Surrogate-model predictions (not simulated directly):

[ML-r2SCAN with HSE06's shift] glassy NaBaSiMgOx (Na:Ba:Si:Mg = 32:30:22:16) (remark: a learned potential made the glass; this method failed a lab check): predicted E_Tauc = 4.60 eV
[ML-r2SCAN+rVV10] RbSc13Ti6S32 [P2/m]: shear modulus G = 17.5 GPa
[ML-r²SCAN] melt-quenched amorphous Ni–Fe–P (51 at.% Ni, 14 at.% Fe and 35 at.% P) (remark: a learned potential made the glass; the modulus is about 15% above a fully relaxed glass's): Young's modulus = 128 GPa
[ML-r²SCAN] orthorhombic RuRe₂O₆ [Pbcn]: predicted band-gap energy = 0.00 eV
[ML-r2SCAN+rVV10] Pm7NdCd2S4 [I4/m] (remark: 4f levels left out): predicted band-gap energy = 0.00 eV
[ML-r2SCAN+rVV10] tetragonal TiAl₃(001) on B2 HoMg(100), coincidence cell 3 (remark: this method failed a lab check): work of separation per unit area = 2.65 J/m2
[ML-r²SCAN] crystalline Ta3Ir on amorphous ZrO2 with 2 O/nm² between them (remark: a learned potential made the glass; this method failed a lab check): effective work function (EWF) = 3.86 eV
[ML-HSE] ZnGaOP [Pca21], Ga vacancy (remark: further charges may be stable): (+1/0) charge transition level above the VBM = 1.14 eV
[ML-r²SCAN] orthorhombic VCrP₂ [Pmc2₁]: plasma energy = 1.14 eV
[ML-HSE06 with spin–orbit coupling] Si₁₋ₓGeₓ (x = 0.96875)/ZnₓCd₁₋ₓSe (x = 0.0625) heterojunction (substrate: GaAs₀.₃₁₂₅Sb₀.₆₈₇₅(110)) (remark: this method failed a lab check): Ec(second layer) - Ec(first layer) = 0.15 eV
[ML-r2SCAN+rVV10] tetragonal AgSn₂Bi₃(100) slab [P4bm]: WF = 4.19 eV
[ML-r²SCAN] CaNbO2N [Pmc21]: average electron effective mass = 0.95 m_0
[ML-r²SCAN] TiMnTl3CdTe3S4 [P4mm]: predicted band-gap energy = 0.00 eV
[ML-r²SCAN] Sr3Al12Cu27Mo3W [I4mm], (100) surface: surface formation energy = 1.43 J/m2
[ML-HSE06 with spin–orbit coupling] In₀.₈₁₂₅Al₀.₁₈₇₅As₀.₆₂₅P₀.₃₇₅/InAs heterojunction (substrate: In₀.₆₂₅Al₀.₃₇₅P(001)) (remark: this method failed a lab check): Ec(second layer) - Ec(first layer) = -0.44 eV
[ML-r2SCAN+rVV10] glassy Ge–Sb–Te–Se (8 at.% Ge, 22 at.% Sb, 7 at.% Te and 63 at.% Se) (remark: a learned potential made the glass): gravimetric density = 4.92 g/cm³
[ML-r²SCAN] Cu4Ir6O6F15 [C2/c]: E_f = -1.35 eV atom⁻¹
[ML-GGA-PBEsol] CaMn4Co [Pmma], (100) surface: WF = 3.43 eV
[ML-r2SCAN+rVV10] 1L α-In₂Se₃ (octahedral In down) contacted by CoSi₂(111): Wad (unrelaxed) = 1.21 J/m2
[ML-r²SCAN] tetragonal La₂RhIrP₂O₂ [P4̄m2] (remark: without LO-TO splitting): highest phonon wavenumber at q = 0 (without LO–TO splitting) = 501 1/cm
[ML-r2SCAN+U] monoclinic Zn₂FeAsO₆ [P2₁/m]: E_f = -1.58 eV atom⁻¹
[ML-HSE] monoclinic FePtInO₅ [P2₁/c]: optical permittivity ε_opt = 5.62
[ML-r²SCAN] glassy Ca-Si-Al-O-N (cation ratio Ca:Si:Al = 58:35:7, N/(N+O) = 0.08) (remark: a learned potential made the glass): predicted band gap including tail states = 3.58 eV
[ML-r2SCAN+rVV10 with HSE06 band edges] Pm-3m BaSnO3(110) on P-3m1 CaCd2Sb2(0001): Ev(film) - Ev(substrate) = -3.17 eV
[ML-r²SCAN] crystalline Ti₃ZrC₄ gate electrode on a-HfO₂, interfacial oxygen 2 nm⁻² (remark: a learned potential made the glass; this method failed a lab check): effective work function (EWF) = 3.50 eV
[ML-r²SCAN] cubic Pd₅AuSe₈ [F4̄3m]: intrinsic resistivity at 300 K = 91 uOhm cm
[ML-r²SCAN] Ti5Ge2H8 [I4/mmm]: E_f = -0.46 eV atom⁻¹
[ML-r²SCAN] tetragonal Sc₂GeTe(211) slab [I4̄2d]: surface formation energy = 0.74 J/m2
[ML-r²SCAN] orthorhombic Pt₄Rh₃Zn [Imm2]: bulk modulus B0 = 251 GPa
[ML-r²SCAN] hexagonal BaYO(BO₃) [P6̄2m], (101̄2) facet, from the bulk band edges: IP = 5.06 eV
[ML-r²SCAN] triclinic NaGaSiO₄(113) slab [P1̄]: surface formation energy = 1.00 J/m2
[ML-r2SCAN+rVV10] hexagonal Zr₅Sn₃Se [P6₃/mcm]: shear modulus G = 74 GPa